indium(101)/orthorhombic perovskite-type lanthanum scandate (010) was studied in ML-r2SCAN+rVV10 with HSE06 band edges, where its electron injection barrier equals 2.5 eV.
Within ML-r2SCAN+rVV10 with HSE06 band edges, calcium(111)/bixbyite-type scandium oxide (110) is found to have an electron injection barrier of 1.1 eV.
tin(100)/gallium oxide (010) (β-gallia type) was studied in ML-r2SCAN+rVV10 with HSE06 band edges, where its electron injection barrier equals 1.0 eV.
Within ML-r2SCAN+rVV10 with HSE06 band edges, osmium(0001)/rhombohedral trifluoride-type aluminum fluoride (10$\bar{1}$0) is found to have an electron injection barrier of 3.0 eV.
CuPd(110)/A-type sesquioxide-type lanthanum oxide (0001) was studied in ML-r2SCAN+rVV10 with HSE06 band edges, where its electron injection barrier equals 2.7 eV.
Within ML-r2SCAN+rVV10 with HSE06 band edges, La(111) on MgTiO3(0001) (ilmenite structure) is found to have an electron injection barrier of 0.5 eV.
rhodium(001)/orthorhombic perovskite-type yttrium orthoaluminate (001) was studied in ML-r2SCAN+rVV10 with HSE06 band edges, where its electron injection barrier equals 3.9 eV.
Ag(111) on Ga2O3(100) (β-gallia structure) was studied in ML-r2SCAN+rVV10 with HSE06 band edges, where its electron injection barrier equals 0.5 eV.
Pb(111) on BaSO4(001) (baryte structure) was studied in ML-r2SCAN+rVV10 with HSE06 band edges, where its electron injection barrier equals 3.9 eV.
Within ML-r2SCAN+rVV10 with HSE06 band edges, rhodium(111)/rhombohedral perovskite-type lanthanum aluminate (10$\bar{1}$0) is found to have an electron injection barrier of 2.4 eV.
Within ML-r2SCAN+rVV10 with HSE06 band edges, Ni(001) on YAlO3(010) (orthorhombic perovskite structure) is found to have an electron injection barrier of 4.0 eV.
Within ML-r2SCAN+rVV10 with HSE06 band edges, molybdenum(110)/paratellurite-type tellurium dioxide (101) is found to have an electron injection barrier of 1.8 eV.
Within ML-r2SCAN+rVV10 with HSE06 band edges, Ir(001) on In2O3(11−20) (corundum structure) is found to have an electron injection barrier of -0.2 eV.
In(101) on LiCl(001) (rock salt structure) was studied in ML-r2SCAN+rVV10 with HSE06 band edges, where its electron injection barrier equals 3.6 eV.
Ga(010) on BaSO4(001) (baryte structure) was studied in ML-r2SCAN+rVV10 with HSE06 band edges, where its electron injection barrier equals 4.2 eV.
palladium(111)/germanium dioxide (0001) (quartz type) was studied in ML-r2SCAN+rVV10 with HSE06 band edges, where its electron injection barrier equals 0.7 eV.
antimony(0001)/rock salt-type strontium oxide (001) was studied in ML-r2SCAN+rVV10 with HSE06 band edges, where its electron injection barrier equals 3.5 eV.
iridium(111)/andalusite-type Al$_2$SiO$_5$(001) was studied in ML-r2SCAN+rVV10 with HSE06 band edges, where its electron injection barrier equals 4.2 eV.
Within ML-r2SCAN+rVV10 with HSE06 band edges, indium(101)/rock salt-type lithium fluoride (110) is found to have an electron injection barrier of 5.7 eV.
Within ML-r2SCAN+rVV10 with HSE06 band edges, molybdenum(110)/SnO2-terminated cubic perovskite-type barium stannate (001) is found to have an electron injection barrier of -0.6 eV.
Within ML-r2SCAN+rVV10 with HSE06 band edges, CuAu(101) on BaO(110) (rock salt structure) is found to have an electron injection barrier of 1.2 eV.
titanium nitride (001)/rhombohedral trifluoride-type aluminum fluoride (11$\bar{2}$0) was studied in ML-r2SCAN+rVV10 with HSE06 band edges, where its electron injection barrier equals 1.5 eV.
Within ML-r2SCAN+rVV10 with HSE06 band edges, gallium(010)/B-type pentoxide-type niobium pentoxide (100) is found to have an electron injection barrier of 0.3 eV.
Within ML-r2SCAN+rVV10 with HSE06 band edges, cerium(111)/orthorhombic perovskite-type yttrium orthoaluminate (010) is found to have an electron injection barrier of 3.0 eV.
tantalum(110)/wolframite-type indium tantalate ($\bar{1}$11) was studied in ML-r2SCAN+rVV10 with HSE06 band edges, where its electron injection barrier equals 1.4 eV.
Within ML-r2SCAN+rVV10 with HSE06 band edges, Au(001) on Ta2O5(110) (B-type pentoxide structure) is found to have an electron injection barrier of 2.5 eV.
sodium(110)/antifluorite-type lithium oxide (110) was studied in ML-r2SCAN+rVV10 with HSE06 band edges, where its electron injection barrier equals 2.7 eV.
Within ML-r2SCAN+rVV10 with HSE06 band edges, Cu(001) on Zr-ended SrZrO3(010) (orthorhombic perovskite structure) is found to have an electron injection barrier of 1.9 eV.
scandium trialuminide (111)/ilmenite-type magnesium titanate (10$\bar{1}$4) was studied in ML-r2SCAN+rVV10 with HSE06 band edges, where its electron injection barrier equals 0.8 eV.
Within ML-r2SCAN+rVV10 with HSE06 band edges, ruthenium aluminide (110)/lithium niobate-type lithium tantalate (10$\bar{1}$0) is found to have an electron injection barrier of 1.4 eV.
Within ML-r2SCAN+rVV10 with HSE06 band edges, tin(100)/valentinite-type antimony trioxide (100) is found to have an electron injection barrier of 1.3 eV.
Within ML-r2SCAN+rVV10 with HSE06 band edges, Rh(001) on ZnAl2O4(001) (spinel structure) is found to have an electron injection barrier of 2.9 eV.